Values estimated by a neural network:

| compound | symmetry | method | conduction-band effective mass [m_0] |
|---|---|---|---|
| tetragonal Cs5Fe3Te6 | No. 122 | ML-r²SCAN+U | 9.9 |
| monoclinic Sr8Sn3Te9Pt2Se6 | No. 14 | ML-r²SCAN+rVV10 | 0.63 |
| hexagonal Mn2FeO3 | No. 194 | ML-r²SCAN+U | 0.43 |
| ScOI | C2/m | ML-r²SCAN+rVV10 | 2.09 |